Surrogate-model predictions

formula  space group  system  theory  remark  result
monoclinic ordered Hf0.5Zr0.5O2  #7  In-Zn pair (In_Hf–Zn_Zr), an ordered alloy  surrogate HSE06  shallow levels aren't counted  acceptor level (0/1−) below Ec 4.64 eV
ZnO  P63mc  N migration by the interstitial mechanism, wurtzite, charge 0  ML-predicted r²SCAN  -  migration barrier 1.64 eV
β-silicon nitride  #176  Ga-P pair (Ga_Si–P_Si)  ML-HSE06  -  E_bind for (Ga_Si-P_Si)^{0} from Ga_Si^{1-} + P_Si^{1+} (positive if bound) 0.75 eV
CuAu-I ordered In0.5Ga0.5As  -  Sn-Co pair (Sn_In–Co_i), an ordered alloy  surrogate HSE06  -  E_bind for Fermi level at the conduction band minimum (positive if bound) -0.34 eV
monoclinic gallium oxide  -  Ge-N pair (Ge_Ga–N_i)  surrogate HSE06  -  E_bind for (Ge_Ga-N_i)^{1+} from Ge_Ga^{1+} + N_i^{0} (positive if bound) -0.02 eV
monoclinic hafnium oxide  #14  F-Li pair (F_O–Li_i)  ML-predicted HSE06  -  E_bind for Fermi level in the middle of the gap (positive if bound) -0.19 eV
zinc-blende ZnS  #216  interstitial W (W_i) diffusion, singly positive  surrogate r²SCAN  -  migration barrier 1.02 eV
tetragonal zirconia  #137  V_Zr-mediated Re_Zr diffusion, singly negative  ML-predicted HSE06  -  migration barrier 3.69 eV
4H-silicon carbide  #186  Cl-Sn pair (Cl_C–Sn_Si)  surrogate HSE06  -  E_bind for Fermi level in the middle of the gap (positive if bound) 0.02 eV
wurtzite aluminum nitride  -  As-Y pair (As_N–Y_Al)  ML-predicted HSE06  shallow levels aren't counted  transition level (4+/3+) above Ev 0.26 eV
zinc-blende gallium phosphide  #216  interstitial vanadium diffusion, triply positive  ML-estimated r²SCAN  -  migration barrier 1.43 eV
α-tin monoxide  #129  C-vacancy pair (C_O–V_O)  ML-HSE06  -  E_bind for Fermi level at the conduction band minimum (positive if bound) 0.55 eV
tetragonal rutile tin dioxide  -  Si-vacancy pair (Si_Sn–V_Sn)  ML-predicted HSE06  -  E_bind for neutral defects (positive if bound) 1.09 eV
diamond cubic silicon  -  pair made of Pt at a substitutional site and an interstitial vanadium atom  surrogate HSE06  -  E_bind for Fermi level at the conduction band minimum (positive if bound) 1.54 eV
Ge  Fd-3m  Hf migration by the vacancy mechanism, diamond-cubic, on Ge's site, paired with a vacancy of Ge, charge 0  surrogate r²SCAN  -  migration barrier 1.72 eV
HfSiO4  I41/amd  Cu on Hf's site next to Sc on Hf's site  ML-predicted HSE06  -  E_bind for (Cu_Hf-Sc_Hf)^{4-} from Cu_Hf^{3-} + Sc_Hf^{1-} (positive if bound) -0.81 eV